Sr₃CaSi₂(110) (space group Ibam, orthorhombic), from the bulk band edges
functional: ML-r2SCAN meta-GGA
ionization potential: 2.41 eV

CuV2O6 (space group P-1), (110) surface, from the bulk band edges
functional: ML-HSE06 hybrid DFT
ionization potential: 8.84 eV

ScVO₂(TeO₃)₂(112) (space group Pmmm, orthorhombic), from the bulk band edges
functional: ML-r2SCAN meta-GGA
ionization potential: 6.97 eV

YMoN₃(10-1) (space group P2₁/m, monoclinic), from the bulk band edges
functional: ML-HSE06 hybrid DFT
ionization potential: 5.49 eV

Sr₃Bi₃SbSe₆XeF₁₀(110) (space group P4/nmm, tetragonal), from the bulk band edges
functional: ML-r2SCAN+rVV10
ionization potential: 4.82 eV

AlBO₃(10-11) (space group R-3c, rhombohedral), from the bulk band edges
functional: ML-r2SCAN+U
ionization potential: 8.98 eV

Cs₂IrF₆(01-12) (space group P-3m1, trigonal), from the bulk band edges
functional: ML-r2SCAN meta-GGA
ionization potential: 5.72 eV

CaScZn₉SbO₂₂(112) (space group I4/mmm, tetragonal), from the bulk band edges
functional: ML-r2SCAN meta-GGA
ionization potential: 5.67 eV

CaAg₂HfO₄(210) (space group Pbcm, orthorhombic), from the bulk band edges
functional: ML-HSE06 hybrid DFT
ionization potential: 5.87 eV

KNbTeO6 (space group Ima2), (101) surface, from the bulk band edges
functional: ML-r2SCAN+U
ionization potential: 6.29 eV

Cu₂MgSiSe₂S₂(110) (space group C2, monoclinic), from the bulk band edges
functional: ML-HSE06 hybrid DFT
ionization potential: 5.83 eV

KNaCuP(102) (space group P2₁/m, monoclinic), from the bulk band edges
functional: ML-r2SCAN meta-GGA
ionization potential: 2.42 eV